Surrogate-model predictions (not simulated directly)

K2Zn7Sn2As8 (P42/nmc), As vacancy by ML-r²SCAN with HSE06 band edges (remark: further charges may be stable) -> E(0/-1) - E_VBM 0.41 eV
Hf6Nb2V6Au4C3 (R3m, No. 160) by ML-DFT (r2SCAN) -> room-temperature resistivity 107 uOhm cm
Ca2InSbSe5 (Cmc21, No. 36), (100) face, from the bulk band edges by ML-r²SCAN+rVV10 -> IP 4.93 eV
amorphous 25Bi2O3-37.5TeO2-25TiO2-12.5GeO2 (mol%) by ML-r²SCAN+rVV10 (remark: a learned potential made the glass) -> E 53 GPa
a-SiO2/a-HfO2 interface with W–Y oxide interlayer (cation ratio 50:50) by ML-DFT (r2SCAN) (remark: a learned potential made the glass; this method failed a lab check; the HfO2 is largely crystalline) -> threshold voltage shift -0.237 V
Y3Al2Ge4 (Cmcm, No. 63), (001) face by ML-DFT (r2SCAN) -> surface energy σ 0.98 J/m2
Sr9Bi2S6 (Cmc21, No. 36), V_S^0, S-rich by ML-r²SCAN+rVV10 -> formation enthalpy 5.15 eV
amorphous Sb80La20 oxide by ML-DFT (r2SCAN) (remark: a learned potential made the glass) -> estimated band gap including tail states 2.69 eV